formula, space group, functional, rigidity modulus [GPa]
Eu1 H1 Ni4, P2_1, ML-r²SCAN, 56